Zn₈PtIn₂ (Immm); ML-r²SCAN; heat of formation -0.07 eV per atom
Y7RuI12 (R-3); ML-HSE06; estimated VBM–CBM gap 0.32 eV
Y₀.₄₅Ta₀.₃₃B₀.₂₂O₁.₁₃₅N₀.₄₆₃ glass; ML-r²SCAN+rVV10 (remark: a learned potential made the glass); energy of formation from the elements -2.80 eV per atom
zirconium monophosphide (ZrP) (P1̄); ML-r²SCAN; estimated VBM–CBM gap 0.00 eV
Zr₂Ga contact to β-Ga₂O₃ (001); ML-r²SCAN; areal energy density of the interface -2.35 J/m²
Ba2PaHg3Bi3P6 (Fddd); ML-r²SCANh; static dielectric constant ε0 29.1
CaY₈CuP₁₂O₄₄ (Imma); ML-r²SCAN; high-frequency dielectric constant 2.99
Ni₅Ga₃ contact to AlN (0001); ML-r²SCAN; areal energy density of the interface 2.14 J/m²